Surrogate-model predictions

| formula | space group | case | functional | remark | result |
|---|---|---|---|---|---|
| HfZrO4 | Pc | substitutional Ti on the Hf sublattice paired with W substituting for Zr, an ordered alloy | ML-estimated HSE06 | shallow levels aren't counted | energy of the -4/-5 transition above the valence band top 5.52 eV |
| α-quartz SiO2 | - | Al_Si substitution next to Cu on the Si site | ML-estimated HSE06 | shallow levels aren't counted | thermodynamic charge transition level (-1/-2) from the valence band 2.76 eV |
| h-BN | P63/mmc | F_N substitution next to a B vacancy | ML-estimated HSE06 | shallow levels aren't counted | 0/-1 thermodynamic level (from VBM) 2.53 eV |
| beta-Ga2O3 | C2/m | carbon replacing an oxygen atom paired with a vacancy on the gallium site | estimated HSE06 | shallow levels aren't counted | thermodynamic +3/+1 level above the valence band 2.51 eV |
| α-Al2O3 | R-3c | substitutional S on the O site and S at a site normally held by O side by side | surrogate HSE06 | shallow levels aren't counted | +4/+3 ionization level above the VBM 0.89 eV |
| ferroelectric orthorhombic HfO2 | - | Si on Hf's site next to interstitial F | surrogate HSE06 | shallow levels aren't counted | +2/+1 level, VBM-referenced 0.5 eV |
| 4H-SiC | - | Be_Si-N_Si pair | ML-estimated HSE06 | shallow levels aren't counted | transition level above valence band (+1/0) 0.02 eV |
| α-GaN | - | Be_i interstitial beside a La_Ga substitution | ML-predicted HSE06 | shallow levels aren't counted | +1/0 charge-state transition energy above the VBM 3.19 eV |
| monoclinic ZrO2 | - | Sr_Zr-Co_i pair | ML-estimated HSE06 | shallow levels aren't counted | transition level for -2/-3 relative to the VBM 5.13 eV |
| beta-Si3N4 | P63/m | nearest-neighbor pair of Nb substituting for Si and C on the N site | estimated HSE06 | shallow levels aren't counted | +2/+1 charge-state transition energy above the VBM 0.44 eV |